Learned estimates of DFT results for materials that may not exist (not calculations):

[ML-DFT-r2SCAN] Sr₃MnV₂O₈ (Pmc2₁, #26): bulk modulus = 141 GPa
[ML-r2SCAN+rVV10] SrPb₁₅Se₁₆ (Im3̄m, #229): bulk modulus = 54 GPa